Learned estimates of DFT results for materials that may not exist:

1. thallium gold sulfide TlAu31S16 (R-3m): ML-r²SCAN+rVV10 frequency of the highest longitudinal optical (LO) mode at the Γ point 391 cm^-1
2. ordered InSb0.5P0.5 (I-42d): ML-r²SCAN longitudinal piezoelectric d constant maximised over direction 0.8 pC/N
3. Rh2GeSb (Pmc2_1): ML-r²SCAN interband part of Im ε(ω) at a photon energy of 0.75 eV 7.6
4. Li12Y4Sn3Te6Se12 (Imm2): ML-r²SCAN shifted to the HSE06 gap E_onset (direct absorption, α = 1/μm) 1.96 eV
5. bismuth aluminum selenide Bi3AlSe6 (P2_1/c): ML-r²SCAN elastic stiffness C66 17.5 GPa
6. Sn2Bi2Sb4Te3S10 (P1): ML-r²SCAN+rVV10 shifted to the HSE06 gap estimated absorption onset relative to the band gap 0.239 eV
7. Si13H11ClF3SbO2 (P-1): ML-r²SCAN+rVV10 shifted to the HSE06 gap V-number 10.2
8. Hg2GeSb2 (P2_1/c): ML-r²SCAN+SOC coefficient α of the SOC-induced valence-band spin splitting 0.0000 eV Å